Surrogate-model predictions

{"compound": "I41/amd TbAsO4(100) on F-43m AgI(110)", "method": "estimated r2SCAN+rVV10", "work of separation [J/m²]": 0.47}
{"compound": "Pm-3m MgPd(100) on Pmn21 Cu2MgSiS4(010)", "method": "estimated r2SCAN+rVV10", "remark": "this method failed a lab check: work of separation", "work of separation [J/m²]": 1.21}
{"compound": "Pnma IrSi(011) on P21/c Pb2O3(10-2)", "method": "estimated r2SCAN+rVV10", "remark": "this method failed a lab check: work of separation", "work of separation [J/m²]": 2.37}
{"compound": "film of As2S3(010) on WS2(0001)", "method": "estimated r2SCAN+rVV10", "work of separation [J/m²]": 0.27}
{"compound": "film of CaHCl(001) on WO3(001)", "method": "estimated r2SCAN+rVV10", "work of separation [J/m²]": 0.51}
{"compound": "P4/nmm Ta2Se(001) on Fd-3m Bi2Ru2O7(100)", "method": "estimated r2SCAN+rVV10", "work of separation [J/m²]": 0.58}
{"compound": "I-4 Ti3Ge(110) on F-43m CdS(110)", "method": "estimated r2SCAN+rVV10", "remark": "this method failed a lab check: work of separation", "work of separation [J/m²]": 1.84}
{"compound": "film of RuO2(110) on HfMo2(111)", "method": "estimated r2SCAN+rVV10", "work of separation [J/m²]": 5.14}
{"compound": "Pm-3m ScRh3(111) on Fm-3m KBr(100)", "method": "estimated r2SCAN+rVV10", "remark": "this method failed a lab check: work of separation", "work of separation [J/m²]": 0.61}
{"compound": "film of KAuO2(010) on Mg3NF3(100)", "method": "estimated r2SCAN+rVV10", "work of separation [J/m²]": 0.38}
{"compound": "Cu3Au(111) on Li2SiO3(100) (lithium metasilicate structure)", "method": "estimated r2SCAN+rVV10", "remark": "this method failed a lab check: a work of adhesion's change between two substrates", "work of separation [J/m²]": 0.56}
{"compound": "film of CoB(110) on Ta3Al2C(110)", "method": "estimated r2SCAN+rVV10", "work of separation [J/m²]": 4.88}
{"compound": "P4/nmm LaOF(001) on P63/mmc WSe2(0001)", "method": "estimated r2SCAN+rVV10", "work of separation [J/m²]": 0.33}
{"compound": "film of Pt2Si(112) on cubic GaN(110)", "method": "estimated r2SCAN+rVV10", "remark": "this method failed a lab check: work of separation", "work of separation [J/m²]": 2.19}
{"compound": "film of TiAl3(112) on Cu3VS4(110)", "method": "estimated r2SCAN+rVV10", "remark": "this method failed a lab check: work of separation", "work of separation [J/m²]": 1.39}
{"compound": "film of Th(100) on SnO2(100)", "method": "estimated r2SCAN+rVV10", "remark": "this method failed a lab check: work of separation", "work of separation [J/m²]": 4.96}
{"compound": "film of SrMg(111) on AlN(10-10)", "method": "estimated r2SCAN+rVV10", "remark": "this method failed a lab check: work of separation", "work of separation [J/m²]": 1.98}
{"compound": "film of ZrRu(110) on PrH2(111)", "method": "estimated r2SCAN+rVV10", "work of separation [J/m²]": 2.31}
{"compound": "Co(0001)/Ni2Si(101) interface", "method": "estimated r2SCAN+rVV10", "remark": "this method has passed no lab check, and failed one on pairs that react", "work of separation [J/m²]": 4.16}
{"compound": "film of Mo3Al2C(110) on ZnSe(110)", "method": "estimated r2SCAN+rVV10", "remark": "this method failed a lab check: work of separation", "work of separation [J/m²]": 1.48}
{"compound": "I4/mmm ZrAl3(101) on Pm-3m SrTl(110)", "method": "estimated r2SCAN+rVV10", "work of separation [J/m²]": 1.79}
{"compound": "film of NbSe2(0001) on MnSb(10-10)", "method": "estimated r2SCAN+rVV10", "work of separation [J/m²]": 0.55}
{"compound": "film of Pd4S(100) on Ni3C(11-23)", "method": "estimated r2SCAN+rVV10", "work of separation [J/m²]": 3.73}
{"compound": "film of V2AlC(0001) on Ba3SiO5(110)", "method": "estimated r2SCAN+rVV10", "remark": "this method failed a lab check: work of separation", "work of separation [J/m²]": 1.92}